Learned estimates of DFT results for known or invented materials (not simulated directly).

TiCa3Ga3 [R-3m] was studied in ML-DFT-r2SCAN, where its plasma frequency equals 2.13 eV. Al1 Cr1 Fe2 Ir6 V6 [Cm] was studied in ML-DFT-r2SCAN, where its plasma frequency equals 2.68 eV. Ag1 Nb2 S4 [C2/m] was studied in ML-DFT-r2SCAN, where its plasma frequency equals 2.73 eV. Within ML-r²SCAN+rVV10, Ba13NpBi5P2 [I4/mmm] is found to have a plasma frequency of 0.95 eV. Within ML-DFT-r2SCAN, Cu1 Ni1 Yb1 [Cmcm] is found to have a plasma frequency of 3.28 eV. Ge2 Ti6 Zn1 [P-62m] was studied in ML-DFT-r2SCAN, where its plasma frequency equals 2.42 eV. Within ML-r²SCAN, from the Fermi surface, Ge1 Si4 Sr1 [P-6m2] is found to have a mean plasma frequency of 3.89 eV. Ba4Zr2Ag5 [P2/m] was studied in ML-DFT-r2SCAN, where its plasma frequency equals 2.09 eV. Within ML-DFT-r2SCAN, Si3 Tc1 Y1 [I4mm] is found to have a plasma frequency of 3.94 eV. Within ML-DFT-r2SCAN, Cu1 La3 Ni8 [R3m] is found to have a plasma frequency of 2.17 eV. Within ML-DFT-r2SCAN, CaRhAu [Imma] is found to have a plasma frequency of 4.16 eV. As2 Pd6 Sb1 [C2/m] was studied in ML-DFT-r2SCAN, where its plasma frequency equals 4.12 eV.